# Values estimated by a neural network for known or invented materials (not first-principles results)

ScNaRb2P2 (No. 72) was studied in ML-r2SCAN and r2SCAN+rVV10, where its static dielectric constant ε_0 equals 10.5.

Within ML-r2SCAN, ZnYPO (No. 91) is found to have a static dielectric constant ε_0 of 19.7.